Values estimated by a neural network for possibly hypothetical materials (not calculations)

crystal & symmetry & method & refractive index at long wavelengths \\
\hline
Ra2MnPtO6 & P-3m1 & ML-r2SCAN+U shifted to the HSE06 gap & 2.16 \\
tetragonal Sr5As2S2 & P-4m2, no. 115 & ML-r2SCAN shifted to the HSE06 gap & 2.46 \\
Cs2GdScSe4 & P-3m1 & ML-r2SCAN+rVV10 shifted to the HSE06 gap & 2.35 \\
triclinic Bi2O(SeO4)2 & P-1, no. 2 & ML-r2SCAN shifted to the HSE06 gap + SOC & 2.02 \\